Estimates, from a fitted model

# ML-estimated direct gap [electron volts]; ML-estimated formation enthalpy [eV/atom]; ML-estimated bandgap [electronvolts]; ML-estimated high-frequency dielectric constant
Mg2HoEu3O8 | 2.7, -3.4, 3.4, 4.02
ZnCaS7P2 | 3.4, -0.8, 3.1, 5.1
K2PdN2 | 1.9, -0.20, 1.1, 5.3
HfNa2O3 | 6.0, -2.9, 5.8, 3.27
CsF0.96Cl0.04 | 8.6, -2.9, 9.5, 2.18
WTl2Br6 | 1.3, -0.80, 1.6, 5.1
NaTe | 1.2, -0.8, 1.1, 6.0
Dy1.4Gd0.6Te3 | 0.67, -1.6, 0.59, 11.0
VGeS3 | 1.4, -0.78, 1.1, 8.3
LiScSe2 | 2.9, -1.8, 2.2, 6.8
GaF | 3.1, -1.8, 2.2, 5.2
In2HgO4 | 2.2, -1.5, 2.4, 4.46
Ge4SeS3 | 1.5, -0.34, 1.5, 11.8
BiBr3SeZn | 2.6, -0.79, 2.2, 5.7
La1.46Bi0.54S3 | 1.8, -1.9, 1.5, 8.8
Cs2AgBiBr2.72I3.28 | 2.2, -1.1, 2.1, 5.2
YB3WN6 | 3.2, -1.0, 2.9, 5.2
Rh1.98Ti0.02TeO6 [P42/mnm] | 1.3, -1.1, 1.5, 6.6
monoclinic HfLi2O3 [C2/c, monoclinic] | 5.8, -3.1, 5.8, 3.66
ZnHoRbSe3 | 2.9, -1.6, 2.5, 5.2
BiPrO3 | 3.4, -2.5, 2.7, 5.4
Sr0.63Ge0.37Se | 2.2, -1.5, 1.9, 6.7
monoclinic RuSeO3 [P21/m, monoclinic] | 1.5, -0.9, 1.9, 5.9
W2I4O3N3 | 1.5, -0.61, 1.5, 6.0